# ML estimates for known or invented materials

Q: What does ML-r2SCAN meta-GGA give for LuAl3S6 (2-1-13) (space group R3)?
A: The surface energy γ is 0.55 J/m^2.